Values estimated by a neural network for materials that may not exist (not simulated directly):

R-3m Ba3Nb2O8(01-12) on P-4m2 Si3Ge(112) [diamond structure (110)] | ML-r²SCAN+rVV10 (remark: this method failed a lab check) | work of separation 1.25 J/m2
P63/mmc Re(10-10) on Pnma SrRuO3(010), fit 3 | ML-r²SCAN+rVV10 (remark: this method failed a lab check) | work of separation 4.22 J/m2
Fm-3m Co2FeAl(110) on Pmc21 AlGaN2(010) [wurtzite (10-10)], fit 2 | ML-r²SCAN+rVV10 (remark: this method failed a lab check) | work of separation 2.44 J/m2
P6422 TaSi2(10-10) on 4H SiC(0001)A | ML-r²SCAN+rVV10 (remark: this method failed a lab check) | work of separation 4.58 J/m2